# Learned estimates of DFT results for materials that may not exist

We ran ML-r2SCAN meta-GGA on the Al–Mn exchange defect in Ca2MnAl [Fm-3m] (charge: 0) and found that its formation energy of a pair of neighbouring anti-site defects is 0.10 eV.

We ran ML-r2SCAN meta-GGA on AcMg9Ga2 [I4_1/amd] and found that its formation enthalpy is -0.15 eV per atom.

When AlInP2(100) [zincblende (110)] on a LaScO3(001) substrate is calculated with ML-r2SCAN+rVV10 with HSE06 band edges, the valence band offset of the film with respect to the substrate is 2.65 eV.

When vanadium incorporated on the Bi sublattice in Bi2In4S9 [P-3c1] (in the growth that favours it most) is calculated with ML-r2SCAN with HSE06 band edges (remark: further charges may be stable), the defect formation energy at mid-gap is 0.70 eV.